# Machine-learning estimates for possibly hypothetical materials (not calculations)

With an ML model of a dielectric-dependent hybrid + spin-orbit coupling, we obtain for the Ca₀.₅Pb₀.₅Zr₀.₅Ge₀.₅O₃/NaSbO₃ heterojunction, (001) orientation, at the in-plane lattice constant of NaTa₀.₅Sb₀.₅O₃ (remark: this method failed a lab check) a band offset CBM(NaSbO₃) − CBM(Ca₀.₅Pb₀.₅Zr₀.₅Ge₀.₅O₃) of -2.70 eV.
Calculations on Tl₄SiO₄ (Cc, #9) with ML-HSEsol yield an ε(0) of 19.8.
Calculations on Pnma NiGe(101) on R-3c AlF3(11-20) with ML-r²SCAN+rVV10 with HSE06 band edges (remark: this method failed a lab check) yield an n-SBH of 2.57 eV.
Calculations on (Al₂O₃)₀.₂₀₅(TiO₂)₀.₂₈₉(MgO)₀.₂₇₇(SiO₂)₀.₂₂₉ glass with an ML model of a learned potential yield a volumetric mass density of 3.07 g/cm3.
With ML-HSE06 + spin-orbit coupling, we obtain for In0.75Ga0.25As/AlP0.5Sb0.5 on InP(001) (remark: this method failed a lab check) a band offset CBM(AlP₀.₅Sb₀.₅) − CBM(In₀.₇₅Ga₀.₂₅As) of 0.75 eV.
With ML-r2SCAN, we obtain for a dilute Ga solute in Pd (Fm-3m) a heat of solution ΔH_sol from the pure element of -2.02 eV.
With ML-HSE06, we obtain for a Sb-on-In antisite defect in InSb (P1̄, #2) (remark: further charges may be stable) an ε(+/0) − E_v of 0.44 eV.
With an ML model of a dielectric-dependent hybrid + spin-orbit coupling, we obtain for the SrZrₓTi₁₋ₓO₃ (x = 0.25)/LaLuO₃ heterojunction, (001) orientation, at the in-plane lattice constant of AgNbO₃ (remark: this method failed a lab check) a band offset CBM(LaLuO₃) − CBM(SrZr₀.₂₅Ti₀.₇₅O₃) of 3.36 eV.
With ML-r²SCAN+rVV10 with HSE06 band edges, we obtain for Cu(100)/single-layer MoS₂ (remark: this method failed a lab check) an n-SBH of 0.57 eV.
Calculations on the (001) surface of LaMg3Si8 (P-4m2) with ML-RPBE yield a DFT-RPBE adsorption energy E_ads of Cl of -1.18 eV.
With ML-r²SCAN+rVV10, we obtain for Li₂ZnI₄ (Fd3̄m, #227) an estimated VBM–CBM gap of 2.53 eV.
With ML-r2SCAN, we obtain for Sc₅Pt₄Sn (P4/mmm, #123) a formation energy from the elements of -1.16 eV/atom.
Calculations on the interface between Fe(110) and CaO(110) with ML-r²SCAN+rVV10 with HSE06 band edges yield an n-SBH of 1.79 eV.
Calculations on the InₓGa₁₋ₓN (x = 0.375)/GaN heterojunction, (0001) orientation, at the in-plane lattice constant of GaN with ML-HSE06 + spin-orbit coupling (remark: this method failed a lab check) yield a band offset CBM(GaN) − CBM(In₀.₃₇₅Ga₀.₆₂₅N) of 0.95 eV.
With ML-r²SCAN+rVV10, we obtain for dilute substitutional N in Te (R3̄m, #166) a heat of solution ΔH_sol from the pure element of 2.85 eV.
With ML-r²SCAN+U, we obtain for Ni(AsF₆)₂ (P1̄, #2) (remark: without LO-TO splitting) a highest-frequency Γ mode without LO–TO splitting of 761 cm^-1.
Calculations on the Y₂WRu₃ (101̄7) surface (R3̄m, #166) with ML-r2SCAN yield a surface energy γ of 2.10 J m⁻².
With ML-r²SCAN+rVV10, we obtain for MnNbSe₄ (C2/m, #12) a formation energy from the elements of -0.80 eV/atom.
Calculations on Ca2MgTi3O9 (P4/mmm) with ML-r²SCAN+rVV10, without spin-orbit coupling, over all directions yield an effective mass of electrons of 0.68 mₑ.
With ML-r²SCAN+rVV10 with HSE06 band edges, we obtain for NiSi₂(110)/single-layer BiOI (remark: this method failed a lab check) an n-SBH of -0.22 eV.
Calculations on double-layer CaCl₂O₄ with ML-r²SCAN+rVV10 (remark: this method failed a lab check) yield an interfacial work of separation of 0.309 J m⁻².
Calculations on an amorphous SiO₂–HfO₂ dielectric stack incorporating an interlayer of tungsten oxide with ML-r2SCAN (remark: a learned potential made the glass; this method failed a lab check; the HfO2 is largely crystalline) yield a ΔV_T of -0.222 V.
With ML-r2SCAN, we obtain for a TaS₂/InGaP₂(110) Schottky contact an interface energy of 0.44 J m⁻².
With ML-r2SCAN, we obtain for amorphous Ta36La36S28 oxynitride with 40% N (remark: a learned potential made the glass) a formation energy per atom of -2.30 eV/atom.